Estimates, from a fitted model

For each compound: ML-estimated enthalpy of formation [eV/atom]; ML-estimated volume per atom [Å³]; ML-estimated Debye characteristic temperature [K]; ML-estimated incompressibility [GPa]; ML-estimated maximum zone-centre phonon frequency [cm⁻¹]
CdH<sub>6</sub>Cl<sub>2</sub>O<sub>3</sub> | -1.09, 11.95, 280, 22.8, 3000
ErGaO<sub>3</sub> | -3.14, 11.82, 490, 186, 690
B2S | -0.43, 10.70, 910, 128, 1100
Na<sub>4</sub>Cl<sub>2</sub>O | -1.82, 19.62, 350, 30.0, 400
GaH3 | 0.17, 13.24, 260, 8.8, 2500
CaGa2Cl8 | -1.76, 28.3, 180, 13.7, 410
K2PdBr1.6Cl2.4 | -1.55, 30.7, 170, 14.1, 320
SrMg9Ni2P8 | -0.84, 19.22, 430, 64, 380
P<sub>3</sub>Pt<sub>2</sub> | -0.56, 16.09, 350, 180, 480
Ni<sub>3</sub>SnO | -0.58, 12.10, 280, 149, 450
SnRhF<sub>7</sub> | -2.23, 12.99, 310, 32.3, 630
YN<sub>6</sub> | -0.04, 13.94, 370, 50, 2300
Hg<sub>2</sub>KGdBr<sub>6</sub> | -1.46, 32.9, 110, 17.2, 220
ClPd<sub>2</sub> | -0.32, 17.68, 180, 79, 280
ZrSnO<sub>4</sub> | -2.90, 11.81, 550, 199, 760
Ag<sub>3</sub>SbSe<sub>3</sub> | -0.18, 24.0, 120, 26.4, 220
CuI<sub>2</sub> | -0.23, 32.1, 130, 17.6, 180
Fe1.6Cu0.4O3 (R-3c) | -1.56, 10.09, 510, 188, 660
Cs2Ga2Te5 | -0.76, 38.9, 130, 15.0, 240
LaSn2 | -0.72, 28.6, 220, 55, 160
Ti<sub>5</sub>In<sub>3</sub> (I4/mcm, No. 140) | -0.24, 19.08, 300, 104, 290
Cs<sub>2</sub>HfMg<sub>3</sub>F<sub>12</sub> | -3.80, 14.92, 350, 53, 590
NiIr | 0.02, 12.57, 390, 275, 210
SbPd<sub>2</sub> | -0.50, 16.92, 190, 132, 190
Sr<sub>2</sub>LuF<sub>7</sub> | -4.29, 14.37, 350, 78, 470
Rb<sub>7</sub>C<sub>6</sub>ClO<sub>14</sub> | -1.86, 17.03, 260, 28.7, 1600
Fe<sub>7</sub>H<sub>3</sub>S<sub>12</sub> | -0.45, 16.72, 310, 44.1, 1100
Ag<sub>2</sub>Sb<sub>8</sub>O<sub>13</sub> | -1.29, 16.45, 230, 38.5, 690
LaO2 (C2/m) | -3.26, 15.08, 400, 142, 750
Na<sub>2</sub>PdF<sub>6</sub> | -2.23, 12.99, 300, 32.6, 610
GdIr3 | -0.56, 17.29, 200, 200, 230
Sr2LiReIr2O10 | -1.91, 12.66, 320, 104, 850